ML-r2SCAN predicts that PtTi3S6 (R-3) has an unscreened plasma energy (minimum over polarisation directions) of 1.89 eV. ML-r²SCAN with HSE06 band edges gives F_Se in enargite-type copper selenophosphate (under the most favorable growth conditions for the defect) (remark: further charges may be stable) a formation energy at the VBM for charge state -1 of 1.86 eV.